Estimates, from a fitted model

For each compound: ML-estimated Young's modulus [GPa]; ML-estimated modulus of compression [GPa]; ML-estimated melting temperature T_m [K]; ML-estimated volume per atom V₀ [Å^3]; ML-estimated highest phonon frequency [cm-1]
Al0.4B0.6N | 468 261 1864 8.2 1103
P5H8N3 | 20.6 12.2 428 12.6 2363
Ni4Sb5.11Sn6.89 | 105 85 909 22 208
Ge2N2Te | 91 57 1188 18.7 861
HfNbTaTiMoC5 | 478 280 3048 11.1 716
ZrTaTiNbVC5 | 463 261 2903 11.0 725
TaHfZrTiMoC5 | 447 261 3024 11.5 714
V0.7Cr0.3C0.88 | 384 267 2347 9.3 756